Estimates for ideal, clean interfaces

tungsten diboride (10$\bar{1}$2) (P6$_{3}$/mmc)/aluminum nitride (10$\bar{1}$0) (P6$_{3}$mc) | surrogate r²SCAN+rVV10 (remark: this method failed a lab check: work of separation) | work of separation 2.1 J m⁻²
nickel titanate (10$\bar{1}$1) (R$\bar{3}$)/beryllium fluoride (10$\bar{1}$0) (P3$_{1}$21) | surrogate r²SCAN+rVV10 | work of separation 1.8 J m⁻²
iridium(100) (Fm$\bar{3}$m)/barium sulfide (100) (Fm$\bar{3}$m) | surrogate r²SCAN+rVV10 (remark: this method failed a lab check: work of separation) | work of separation 1.6 J m⁻²
Ti$_{3}$AlC(111) (Pm$\bar{3}$m)/FeNi$_{3}$(111) (Pm$\bar{3}$m) | surrogate r²SCAN+rVV10 | work of separation 4.8 J m⁻²